Output of a DFT surrogate for possibly hypothetical materials (not calculations):

| crystal | space group | theory | result |
|---|---|---|---|
| Na2ThP2 | P-3m1, no. 164 | ML-r²SCAN | electronic permittivity 7.84 |
| BaGaSeN | P63/mcm, no. 193 | ML-HSE06 | electronic permittivity 5.63 |
| Rb(SrO3)2 | C2/c | ML-HSE06 | electronic permittivity 2.79 |
| CaBiS2Cl | C2/m, no. 12 | ML-HSEsol | electronic permittivity 5.73 |
| KNa2PO4 | Pna21, no. 33 | ML-r²SCAN | electronic permittivity by r2SCAN 2.28 |
| K4Bi2O5 | P-1, no. 2 | ML-r²SCAN | electronic permittivity by r2SCAN 3.29 |
| NaSrTiNbO6 | R3m, no. 160 | ML-r²SCAN | electronic permittivity 5.28 |
| Eu4TiGe3O14 | P4/m, no. 83 | ML-HSE06 | electronic permittivity 4.29 |